Estimates, from a fitted model

# ML-estimated static dielectric constant ε_s; ML-estimated E_g [electron volts]; ML-estimated Debye temperature [kelvins]; ML-estimated polycrystalline bulk modulus [GPa]; ML-estimated thermal conductivity [W/(m K)]
CaHfTa₂O₈ is 26.0 4.7 428 158 2.21
ClF₅ is 4.06 5.0 184 8.1 1.09
ZrFeAsH₄O₈ is 10.9 2.6 444 84 2.51
NaZnFe₂P₃S₁₂ is 8.7 1.7 273 30.5 1.65
Te₀.₀₅W₀.₉₅O₃ is 69 2.8 395 104 7.2
Sr₃CoTa₂O₉ is 26.4 2.9 424 157 2.30
AlMnPO is 13.2 1.3 413 91 6.2
ZrNi₂O₄ is 12.2 3.3 538 182 6.1
PbGeSi₀.₀₃Te₀.₉₇O₆ is 21.2 3.7 366 114 3.59
LuZn₂O₂(PO₄) is 11.4 5.2 419 122 2.61
Mg₄Sb₂O₉ is 9.1 4.5 601 153 7.8
ZrSb2S8Ni is 35.8 1.1 273 41.0 2.00
ErH₃ is 15.7 2.6 424 90 6.7
Sr₁.₆Ba₀.₄Cu₃O₅ is 12.5 1.0 365 91 3.46
La₀.₉₆Pb₀.₀₄LiS₃ is 19.2 2.1 298 51 1.17
CaCo₀.₉₂Ga₀.₁₅₂Si₀.₀₀₈Ge₁.₉₂O₆ is 9.7 3.3 466 116 3.05